Approximate values from a learned model for real and hypothetical materials (not simulated directly).

[ML-r²SCAN+U] Ti2GeO5 (space group Imma): formation energy per atom = -2.69 eV/atom
[ML-r2SCAN] Ba4Hf3Ga21Ni4 (space group P-1): formation energy per atom = -0.42 eV/atom
[ML-HSE06] yttrium orthovanadate (YVO4) (space group P2_1/c): formation energy per atom = -3.11 eV/atom
[ML-r2SCAN] Ga8Zn15Ag8CaS32 (space group I-4): formation energy per atom = -0.83 eV/atom
[ML-r2SCAN] Ga2Pt2ScSr (space group P-3m1): formation energy per atom = -1.04 eV/atom
[ML-r2SCAN] NbPdFeV (space group I-4m2): formation energy per atom = -0.08 eV/atom
[ML-r2SCAN] Mn2Hf4N3 (space group P6_3/mmc): formation energy per atom = -1.26 eV/atom
[ML-r2SCAN] Zn2LuLaAs2O2 (space group P4mm): formation energy per atom = -2.03 eV/atom
[ML-r²SCAN+rVV10] In3Te4 (space group R-3): formation energy per atom = -0.35 eV/atom
[ML-r2SCAN] Rh5Ge2Sn (space group C2/m): formation energy per atom = -0.42 eV/atom
[ML-r2SCAN] Li3GdIn6As3P5 (space group P-3m1): formation energy per atom = -0.59 eV/atom
[ML-r2SCAN] Nb3Ca4Sb3As4P2 (space group P1): formation energy per atom = -0.90 eV/atom
[ML-r2SCAN] Re10Ga6VTi5Zr2 (space group P-4m2): formation energy per atom = -0.39 eV/atom
[ML-r2SCAN] Fe2Ni2N (space group I4mm): formation energy per atom = -0.04 eV/atom
[ML-r²SCAN+rVV10] GaRhSc2 (space group P2/m): formation energy per atom = -0.81 eV/atom
[ML-r2SCAN] GaAl10Mn2Hf2 (space group Amm2): formation energy per atom = -0.26 eV/atom